LaPt3As (space group P4/nmm) by ML-r²SCAN → width of hyperbolic range 0.00 eV
Sr2ZnN2 (001) deposited on ZnGa2S4 (100) by ML-r2SCAN+rVV10 → shortest distance across 3.1 Å
KCuHF6 (space group P1) by ML-r2SCAN+SOC → valence spin splitting coefficient α 0.075 eV Å
Ba2SrCu2Si2 (space group Immm) by ML-r2SCAN+rVV10 → cohesive energy 3.8 eV/atom
Sc2Pt2Au (space group P6_3cm) by ML-r²SCAN → rms Fermi velocity 3.8 ×10⁵ m/s
Ba2GdAlO5 (space group P2_1) by ML-HSE → reflectance below the gap 0.09
Pt2InGe2 (space group C2/m) by ML-r²SCAN → volume 19 Å³/atom
La6FeTa2 (space group P-62m) by ML-r2SCAN+rVV10 → resistivity times mean free path along worst axis 29 ×10⁻¹⁶ Ω m²
C10H8Cl4O6Pb (space group C2/c) by ML-r²SCAN → mean sound speed 1.9 km/s
SnO (001) on Tb2O2Te (102), coincidence cell 2 by ML-r2SCAN+rVV10 with HSE06 band edges (remark: 4f levels left out) → conduction offset (film less substrate) -1.5 eV
Be2ZnSe2S (space group Cmc2_1) by ML-r²SCAN → highest polar longitudinal frequency 597 cm-1
CuMg2PdN2O4F12 (space group P-1) by ML-r2SCAN+rVV10 → volume 12 Å³/atom
Hf2Pd2Mg (space group Cmmm) by ML-r²SCAN → resistivity times mean free path along best axis 11 ×10⁻¹⁶ Ω m²
Nd2Ni2Cd (space group Cmmm) by ML-r²SCAN → widest phonon gap 4 cm-1
TmNiSb2As4O16 (space group P2) by ML-r2SCAN+U (remark: 4f moments left out) → log moment slope with log volume 0.1
Ag3IrCl8 (space group R-3) by ML-r2SCAN+U → vibrational free energy (1000 K) -445 meV/atom